crystal & symmetry & system & method & remark & transition level above valence band (+1/0) [eV] \\
\hline
RbCaZrF$_{7}$ & Cmcm & Ba-for-Rb substitution (Ba$_{Rb}$) & ML-r²SCAN with HSE06 band edges & further charges may be stable & 7.3 \\
AgGaGeS4 & I-4 & C on Ge's site & ML-hybrid DFT (HSE06) & further charges may be stable & 0.3 \\